Machine-learning estimates, not calculations

| Compound | Space group | Case | Method | Remark | Result |
|---|---|---|---|---|---|
| α-Al2O3 | - | O_i defect in the first coordination shell of K substituting for Al | ML-predicted HSE06 | shallow levels aren't counted | thermodynamic charge transition level (-2/-4) from the valence band 4.95 eV |
| wurtzite AlN | P63mc | nearest-neighbor pair of a silicon atom occupying an aluminum site and nitrogen on the aluminum site | ML-predicted HSE06 | shallow levels aren't counted | transition level for +1/0 relative to the VBM 2.66 eV |
| polar orthorhombic HfO2 | Pca21 | Te on O's site next to interstitial Li | surrogate HSE06 | shallow levels aren't counted | transition level above valence band (+3/+1) 1.82 eV |